{"formula": "CsYMo3O8", "sg": "R-3", "xc": "ML-r2SCAN+SOC", "spin splitting ΔE_VB [meV]": 0.00}
{"formula": "PtPd6In5", "sg": "Cmmm", "xc": "ML-r2SCAN", "cell volume per atom [Å^3/atom]": 16.9}
{"formula": "ScSbF6", "sg": "Fm-3m", "xc": "ML-HSE06", "α_e [Å³ per formula unit]": 10.7}
{"formula": "Sr4Sn3O10", "sg": "Cmce", "case": "(150) surface", "xc": "ML-r2SCAN", "occupied surface-state energy relative to the VBM [eV]": 0.370}
{"formula": "CsClO3", "sg": "R3m", "xc": "ML-r2SCAN", "electron-polaron mass m_pol [m_e]": 4.9}
{"formula": "Ca2OsITe6", "sg": "C2/m", "xc": "ML-r2SCAN shifted to the HSE06 gap", "long-wavelength index of refraction": 3.54}
{"formula": "AcAlWO6", "sg": "P-31c", "xc": "ML-r2SCAN", "vibrational Helmholtz energy A_vib at 100 K [meV/atom]": 68.9}
{"formula": "Sr3U2VO9", "sg": "P-3m1", "xc": "ML-r2SCAN+U", "splitting between the lowest CB and the next like-spin CB [eV]": 0.03}
{"formula": "Hg2TeSe", "sg": "P2/m", "xc": "ML-r2SCAN+rVV10", "net magnetization [μB/atom]": 0.000}
{"formula": "Fe6Si2B", "sg": "P-62m", "xc": "ML-r2SCAN", "imaginary part of the dielectric constant at a wavelength of 633 nm": 27.1}
{"formula": "ScZr2Ru2", "sg": "Cmcm", "xc": "ML-r2SCAN", "ħω of the lowest plasmon [eV]": 12.2}
{"formula": "Mg8Ti32InBi7C16", "sg": "P-6m2", "xc": "ML-r2SCAN", "density of electronic states at ε_F [per eV per atom]": 0.490}
{"formula": "Hf7Mg2Zn16Ag3Sn14", "sg": "P63/mmc", "xc": "ML-r2SCAN", "Poisson coefficient": 0.298}
{"formula": "LaAgSn", "sg": "Imm2", "xc": "ML-r2SCAN", "imaginary dielectric function ε_2 (interband only) at 1.5 eV": 22.8}
{"formula": "Sn3GeW4O16", "sg": "Cm", "xc": "ML-r2SCAN", "electron effective mass along c [m_e]": 6.2}
{"formula": "LaMnLiZn", "sg": "R3m", "xc": "ML-r2SCAN", "imaginary dielectric function ε_2 (interband only) at 1 eV": 41.6}